Surrogate-model predictions

{"compound": "monoclinic ZrO2", "system": "1NN complex of Si on the O sublattice with N at an interstitial site", "method": "ML-estimated HSE06", "energy released by the reaction Si_O(-2) + N_i(-2) → Si_O–N_i(-4) [eV]": -0.48}
{"compound": "wurtzite ZnO", "system": "substitutional Ge on the Zn site adjacent to N at a site normally held by O", "method": "ML-predicted HSE06", "binding energy of the neutral pair [eV]": 2.82}
{"compound": "zinc-blende InP", "system": "nearest-neighbor pair of a Mn atom at an interstitial site and S substituting for P", "method": "ML-HSE06", "binding energy (Fermi level at the valence band's top) [eV]": -0.86}
{"compound": "Al2O3", "space_group": "C2/m", "system": "interstitially diffusing Se in charge state +2, θ-phase", "method": "surrogate r2SCAN", "migration barrier [eV]": 0.6}
{"compound": "bixbyite Sc2O3", "system": "C on Sc's site next to interstitial Cl", "method": "surrogate HSE06", "remark": "shallow levels aren't counted", "0/-2 thermodynamic level below the CBM [eV]": 1.28}
{"compound": "fluorite-type CoSi2", "system": "vacancy-mediated C_Co (V_Co partner)", "method": "estimated r2SCAN", "kinetic barrier to long-range diffusion [eV]": 2.98}
{"compound": "wurtzite AlN", "space_group": "P63mc", "system": "one Sr atom in place of a host Al atom adjacent to Sr substituting for Al", "method": "surrogate HSE06", "remark": "shallow levels aren't counted", "transition level below conduction band (0/-1) [eV]": 4.28}
{"compound": "cuprite Cu2O", "system": "interstitially diffusing Au in the +1 charge state", "method": "surrogate r2SCAN", "diffusion barrier [eV]": 0.52}
{"compound": "zinc-blende GaP", "system": "I in interstitial configuration, q = -1", "method": "ML-HSE06", "migration enthalpy [eV]": 1.04}
{"compound": "rutile SnO2", "system": "Al_Sn-S_O pair", "method": "ML-predicted HSE06", "complex binding energy, Al_Sn(-1) + S_O(+4) → Al_Sn–S_O(+3) [eV]": 2.9}
{"compound": "4H-SiC", "space_group": "P63mc", "system": "Al replacing a Si atom paired with an extra, interstitial K atom", "method": "ML-estimated HSE06", "binding energy, neutral complex from neutral partners [eV]": 3.63}
{"compound": "bulk 2H-WS2", "system": "K at a site normally held by W directly beside B occupying one W site", "method": "surrogate HSE06", "binding energy with pair and constituents neutral [eV]": 2.38}
{"compound": "monoclinic Ga2O3", "system": "extra, interstitial Ga atom beside Ti in place of one Ga atom", "method": "ML-HSE06", "fixed-charge binding energy for Ti_Ga(0) + Ga_i(+3) → Ti_Ga–Ga_i(+3) [eV]": 0.41}
{"compound": "CdTe", "space_group": "F-43m", "system": "interstitial P diffusion, zinc-blende, charge +5", "method": "ML-estimated r2SCAN", "migration barrier [eV]": 1.74}
{"compound": "La2O3", "space_group": "P-3m1", "system": "P_int(+1), hexagonal", "method": "surrogate HSE06", "migration energy [eV]": 1.34}
{"compound": "diamond cubic Si", "space_group": "Fd-3m", "system": "Ag on the Si site paired with a Na_i interstitial", "method": "ML-estimated HSE06", "fixed-charge binding energy for Ag_Si(-1) + Na_i(+1) → Ag_Si–Na_i(0) [eV]": 0.79}
{"compound": "2H-MoS2", "system": "Y in place of one Mo atom paired with a Be_i interstitial", "method": "estimated HSE06", "binding energy (Fermi level at the conduction band's bottom) [eV]": 1.2}
{"compound": "diamond-cubic Ge", "space_group": "Fd-3m", "system": "P atom occupying a Ge site paired with Re replacing a Ge atom", "method": "ML-predicted HSE06", "binding energy evaluated at mid-gap [eV]": 0.05}
{"compound": "bixbyite Y2O3", "system": "N atom at an interstitial site beside Be substituting for Y", "method": "ML-HSE06", "remark": "shallow levels aren't counted", "CBM-referenced depth of ε(+1/0) [eV]": 3.32}
{"compound": "B3 AlAs", "system": "complex of beryllium at an aluminum site and potassium at an aluminum site", "method": "ML-HSE06", "binding energy (attraction positive) for Be_Al(-1) + K_Al(-2) → Be_Al–K_Al(-3) [eV]": -0.4}
{"compound": "baddeleyite-type HfO2", "system": "Li_Hf-O_i complex", "method": "ML-HSE06", "binding energy (positive if they attract) (Li_Hf(-1) + O_i(0) → Li_Hf–O_i(-1)) [eV]": 1.55}
{"compound": "InGaZnO4", "space_group": "P2/m", "system": "Zn on Ga's site next to interstitial K, an ordered alloy", "method": "surrogate HSE06", "stabilization energy of the pair in Zn_Ga(-1) + K_i(+1) → Zn_Ga–K_i(0) [eV]": 0.57}
{"compound": "diamond (C)", "system": "K at an interstitial site and P substituting for C on neighbouring sites", "method": "ML-HSE06", "binding energy of the pair in charge state +1 [eV]": 0.08}
{"compound": "BAs", "system": "interstitial Mo [0], zinc-blende", "method": "ML-predicted r2SCAN", "migration enthalpy [eV]": 2.59}